These calculated values have been blurred a little, so none is exact

Within approximate HSE06, La in place of one Hf atom next to Sc in place of one Hf atom in polar orthorhombic HfO2 (remark: the host may rearrange around La_Hf–Sc_Hf(0)) is found to have a transition level above valence band (0/-2) of 1.37 eV. Within approximate HSE06, a C atom occupying a N site next to the N vacancy in wurtzite AlN (remark: at or just beyond a band edge in HSE06) is found to have a E(-2/-3) − E_VBM of 5.6 eV. Within approximate HSE06, the C_O-Sc_Hf pair in HfZrO4 (Pc) (an ordered alloy) is found to have a ε(-1/-3) referenced to the valence band edge of 3.13 eV. A complex of one Mg atom in place of a host C atom and the Mg-on-C substitution at nearest-neighbour separation in diamond was studied in approximate HSE06 (remark: Mg_C–Mg_C(+2) is lower with its parts further apart; Mg_C–Mg_C(+2) may not be converged; a lower state of Mg_C–Mg_C(+2) may be missing), where its energy of the +2/-2 transition above the valence band top equals 1.26 eV. Within approximate HSE06, a H atom at an interstitial site beside a H atom at an interstitial site in quartz (SiO2) (P3221) (remark: H_i–H_i(+2) is lower with its parts further apart) is found to have a thermodynamic +2/0 level above the valence band of 2.49 eV.